Machine-learning estimates, not calculations

Within ML-estimated r2SCAN, the +3 state of I on O moving with a neighbouring V_O in TiO2 (anatase) is found to have a long-range migration barrier of 2.3 eV.

Ge on interstitial sites carrying total charge +2 in YF3 (orthorhombic) was studied in ML-estimated HSE06, where its hopping barrier for long-range diffusion equals 1.48 eV.

Interstitial B atoms in charge state +1 in BeO (P63mc) (wurtzite) was studied in ML-r2SCAN, where its migration barrier equals 1.2 eV.

La_int^+3 in CdTe (zinc-blende) was studied in estimated HSE06, where its migration barrier equals 1.19 eV.